Estimated by a model fitted to DFT

I4/mcm Pt3Ge(101) on I4/mcm Mo5Si3(110) / ML-estimated r2SCAN+rVV10 / interfacial work of separation 4.1 J m-2
cubic HoTl(110)/orthorhombic BaPd(111) / ML-estimated r2SCAN+rVV10 / interfacial work of separation 1.6 J m-2
R-3m RbDyO2(0001) on R-3m B6P(01-12) / ML-estimated r2SCAN+rVV10 / interfacial work of separation 0.4 J m-2
CuPd(110)/Bi$_2$O$_3$($\bar{1}$01) / ML-estimated r2SCAN+rVV10 (remark: this method failed a lab check: a work of adhesion's change between two substrates) / interfacial work of separation 1.1 J m-2
I4/mcm W5Si3(101) on Cmcm Al2TiO5(010) / ML-estimated r2SCAN+rVV10 (remark: this method failed a lab check: work of separation) / interfacial work of separation 1.5 J m-2
orthorhombic ZrGe$_2$(010)/TaN(10$\bar{1}$1) [P$\bar{6}$2m] / ML-estimated r2SCAN+rVV10 / interfacial work of separation 2.9 J m-2
rhombohedral Bi(0001)/tetragonal La$_2$O$_2$Te(101) / ML-estimated r2SCAN+rVV10 (remark: this method failed a lab check: work of separation) / interfacial work of separation 0.4 J m-2
P63/mmc C(0001) on Cmcm InPO4(112) / ML-estimated r2SCAN+rVV10 (remark: this method failed a lab check: work of separation) / interfacial work of separation 0.3 J m-2
cubic NaH(100)/orthorhombic AlGaN$_2$(100) [wurtzite (11-20)] / ML-estimated r2SCAN+rVV10 / interfacial work of separation 0.9 J m-2
cubic MgSe(100)/cubic Cu$_3$TaSe$_4$(100) / ML-estimated r2SCAN+rVV10 / interfacial work of separation 0.8 J m-2
hexagonal Dy(10$\bar{1}$0)/hexagonal MoP(10$\bar{1}$1) / ML-estimated r2SCAN+rVV10 / interfacial work of separation 3.5 J m-2
cubic PbTe(100)/monoclinic La$_2$SiO$_5$(100) / ML-estimated r2SCAN+rVV10 / interfacial work of separation 0.6 J m-2
tetragonal V$_8$N(100)/cubic CuAu$_3$(100) / ML-estimated r2SCAN+rVV10 / interfacial work of separation 4.3 J m-2
Zn(0001) on ZrO2(210) (polar orthorhombic hafnia structure) / ML-estimated r2SCAN+rVV10 (remark: this method failed a lab check: a work of adhesion's change between two substrates) / interfacial work of separation 0.8 J m-2
tetragonal Nb$_5$Si$_3$(100)/cubic LuPd(110) / ML-estimated r2SCAN+rVV10 / interfacial work of separation 3 J m-2
Al(001)/Nb$_2$C(0001) / ML-estimated r2SCAN+rVV10 (remark: this method has passed no lab check, and failed one on pairs that react) / interfacial work of separation 4.3 J m-2
rhombohedral ZnPdF$_6$(01$\bar{1}$2)/rhombohedral LaAlO$_3$(0001) / ML-estimated r2SCAN+rVV10 / interfacial work of separation 1.4 J m-2
tetragonal CuAlTe$_2$(001)/cubic ZnFe$_2$O$_4$(100) / ML-estimated r2SCAN+rVV10 / interfacial work of separation 2.1 J m-2
orthorhombic Fe$_3$C(010)/cubic Rh(110) / ML-estimated r2SCAN+rVV10 / interfacial work of separation 5.1 J m-2
Pm-3m YB6(110) on Cmc21 Sr2Nb2O7(010) / ML-estimated r2SCAN+rVV10 (remark: this method failed a lab check: work of separation) / interfacial work of separation 2 J m-2
hexagonal Ti(10$\bar{1}$1)/orthorhombic Y$_3$Ge$_5$(011) / ML-estimated r2SCAN+rVV10 / interfacial work of separation 3.6 J m-2
Cmcm NbB(010) on R-3m TlBiTe2(10-14) / ML-estimated r2SCAN+rVV10 (remark: this method failed a lab check: work of separation) / interfacial work of separation 2.7 J m-2
hexagonal TaS$_2$(0001)/cubic Ge(111) / ML-estimated r2SCAN+rVV10 (remark: this method failed a lab check: work of separation) / interfacial work of separation 1.1 J m-2
cubic ZrMo$_2$(111)/cubic PbTe(100) / ML-estimated r2SCAN+rVV10 (remark: this method failed a lab check: work of separation) / interfacial work of separation 2.6 J m-2
Fd-3m YPt2(111) on Cmcm Pd3Te2(010) / ML-estimated r2SCAN+rVV10 / interfacial work of separation 3 J m-2
cubic LaMg$_3$(100)/cubic HoS(100) / ML-estimated r2SCAN+rVV10 / interfacial work of separation 1.4 J m-2
F-43m BN(100) on Pnma GeS(001) / ML-estimated r2SCAN+rVV10 / interfacial work of separation 2 J m-2
cubic BaNbO$_3$(100)/cubic HoRh(111) / ML-estimated r2SCAN+rVV10 / interfacial work of separation 2.5 J m-2
cubic Sc$_3$InN(111)/cubic Ge(111) / ML-estimated r2SCAN+rVV10 (remark: this method failed a lab check: work of separation) / interfacial work of separation 2.6 J m-2
monoclinic CuAl(001)/cubic Co$_2$FeAl(100) / ML-estimated r2SCAN+rVV10 / interfacial work of separation 4.9 J m-2
monoclinic MoO$_2$(010)/cubic SrCl$_2$(111) / ML-estimated r2SCAN+rVV10 (remark: this method failed a lab check: work of separation) / interfacial work of separation 0.6 J m-2
Ir(111)/ScB$_2$(10$\bar{1}$1) / ML-estimated r2SCAN+rVV10 (remark: this method has passed no lab check, and failed one on pairs that react) / interfacial work of separation 4.2 J m-2